Learned estimates of DFT results for materials that may not exist (not simulated directly).

ML-r2SCAN shifted to the HSE06 gap run on monoclinic Ag3AuF6 (P21/c) finished: birefringence at 589 nm = 0.4
ML-r²SCAN run on rhombohedral Ba3RhAg8 (R3m) finished: lowest plasmon = 8 eV
ML-r²SCAN run on triclinic Sr4Ga6BiSbPd8 (P-1) finished: formation energy with spin-orbit coupling = -0.7 eV/atom
ML-r²SCAN run on tetragonal ReTc3Ni4B8 (I4/mmm) finished: elastic constant (C44) = 157 GPa
ML-r²SCAN run on Sr2Pd4PtGa3 (P-4m2) finished: reflectance (633 nm) = 63 %
ML-r²SCAN run on ScZrRhPd (F-43m) finished: universal anisotropy index = 0.3
ML-r²SCAN run on tetragonal LuGa2 (I-42d) finished: interband ε2 (3 eV) = 18
ML-HSEsol run on monoclinic GaSeS (P21/c) finished: estimated least direct gap = 2.3 eV
ML-r²SCAN run on tetragonal Hf4PdMg3 (P4/mmm) finished: width of hyperbolic range = 0.00 eV
ML-r²SCAN run on Sc6Ta3Nb6Sn2N20 (Immm) finished: interband ε2 (5 eV) = 8.1
ML-r²SCAN run on tetragonal AgCu2MnSe4 (I-42m) finished: transverse sound speed = 1.3 km/s
ML-r²SCAN run on In4MgAgMn2 (R-3m) finished: interband ε2 (1 eV) = 46
ML-r²SCAN run on Na2Cd(SO4)2 (C2/c) finished: estimated least direct gap slope with log volume = -4.4 eV
ML-r²SCAN run on monoclinic CaNi3TeSe3 (P21/c) finished: largest atomic moment = 0.8 μB
ML-r²SCAN run on trigonal Mg10CuIn6 (P-31m) finished: volume = 23 Å³/atom
ML-r2SCAN+rVV10 with HSE06 band edges run on tetragonal GeO2 (100) on GaSb (110) finished: conduction offset (film less substrate) = -0.5 eV
ML-r2SCAN shifted to the HSE06 gap run on tetragonal SrAg2S2 (I41/amd) finished: refractive index at long wavelengths = 2.4
ML-r²SCAN run on tetragonal Co4In (I4/m) finished: spin polarisation of current = 79 %
ML-r2SCAN+rVV10 with HSE06 band edges run on NdZn (110)/Ba2ZrS4 (001) (remark: this method failed a lab check; 4f levels left out) finished: hole barrier = 2.4 eV
ML-r²SCAN run on tetragonal Mn2Pd4Ga3Sn (P-4m2) finished: mean interband ε2 from 800 to 2500 nm = 34
ML-r²SCAN run on rhombohedral Sc3Mo2 (R-3m) finished: Poisson ratio = 0.30
ML-r2SCAN+rVV10 run on tetragonal Rb2Yb2SbP (P4mm) finished: cohesive energy with spin-orbit coupling = 3.0 eV/atom
ML-r2SCAN+rVV10 run on triclinic CaIn(YF4)F2 (P1) finished: vibrational free energy (298 K) = -5 meV/atom
ML-r2SCAN+rVV10 run on monoclinic RbCdSb (Cm), T = 300 K finished: tunnelling percent of conductivity = 6